Wherever a method is named below, the value is a machine-learned estimate of what it would give, not a calculation or measurement. Some random noise has been added.

The table lists the estimated r2SCAN minimum segregation energy (interface minus semiconductor interior, at the most favourable site) for a substitutional C atom where ZrGe2 meets Ge(001) (remark: an idealized interface) as 0.0 eV.
Next is P on a host lattice site at the interface between amorphous Ta0.8Zr0.2O2.4 and SiGe3(001) (remark: an idealized interface; a learned potential made the glass), where estimated r2SCAN puts the segregation energy (final minus initial energy as the dopant leaves the semiconductor interior for the best interface site) at -0.55 eV.
In the case of a single Co interstitial at the buried interface of IrSn2-covered Si(110) (remark: an idealized interface), the energy of segregation (dopant at the optimal interface site minus dopant in the semiconductor) from estimated r2SCAN is -2.2 eV.
At the estimated r2SCAN level, the segregation energy (dopant energy at the best interface site minus that inside the semiconductor) for the Sb_Si substitutional defect at the junction of LaGe and Si(111) (remark: an idealized interface) is -1.45 eV.
For the dopant segregation energy (best interface site relative to the semiconductor interior, negative if the interface is preferred) for Sc on Si(001) with one C atom in place of a host Si atom at the interface (remark: an idealized interface), the estimated r2SCAN value is -0.6 eV.
Estimated r2SCAN dopant segregation energy (best interface site relative to the semiconductor interior, negative if the interface is preferred) for S substituting for Si at the interface of Si(001) with an overlayer of YSb (remark: an idealized interface): -2.9 eV.
We report the estimated r2SCAN solute segregation energy (energy with the dopant at its preferred interface site less that with it in the semiconductor) for interstitial Co sitting between the Os film and the Si(110) surface (remark: an idealized interface) as -2.16 eV.
For reference, the estimated r2SCAN dopant segregation energy (best interface site relative to the semiconductor interior, negative if the interface is preferred) for Sb at a site normally held by Si placed at the amorphous La0.9Ga0.1O1.5-on-SiGe(001) interface (remark: an idealized interface; a learned potential made the glass) is 0.2 eV.
Within the estimated r2SCAN approximation, the minimum segregation energy (interface minus semiconductor interior, at the most favourable site) for Mg at a site normally held by Si at the junction of GdSi2 and Si(110) (remark: an idealized interface) takes the value -2.6 eV.
According to estimated r2SCAN, the segregation energy (dopant energy at the best interface site minus that inside the semiconductor) for In at a site normally held by Ge at the Ge(110) face beneath a layer of V3Si (A15) (remark: an idealized interface) equals about -0.9 eV.
Note that the estimated r2SCAN segregation energy (final minus initial energy as the dopant leaves the semiconductor interior for the best interface site) for the Te-on-Ge substitution at the Ge(111) face beneath a layer of PdGe (remark: an idealized interface) is about -3.0 eV.
Applied to an interstitial Fe atom at the interface that Ge(110) forms with In (body-centred tetragonal) (remark: an idealized interface), estimated r2SCAN gives the interfacial segregation energy as -1.6 eV.
With exchange and correlation described by estimated r2SCAN, the segregation energy per dopant atom for the ScPd3/Si(001) heterointerface hosting the Ga-on-Si substitution (remark: an idealized interface) is -0.7 eV.
At the estimated r2SCAN level, the segregation energy (negative when the best interface site is more stable than a site inside the semiconductor) for interstitial Zr in the interfacial region of LaSn3/Si(110) (remark: an idealized interface) is about -2.8 eV.
Within the estimated r2SCAN approximation, the segregation energy (dopant energy at the best interface site minus that inside the semiconductor) for the Y5Si3 (Mn5Si3 type)/Ge(001) heterointerface hosting one Ag atom in an interstitial position (remark: an idealized interface) takes the value -3.35 eV.
With the estimated r2SCAN functional, the bulk-to-interface transfer energy (dopant energy at the best interface site minus that in the semiconductor) for the amorphous Al0.6Hf0.4O1.7/SiGe(001) interface with Se substituting for Si (remark: an idealized interface; a learned potential made the glass) works out to -1.40 eV.
In estimated r2SCAN, the best-site segregation energy associated with TiB2 (AlB2 type) on Si(111) with an extra Fe atom between lattice sites at the interface (remark: an idealized interface) is about -2.8 eV.
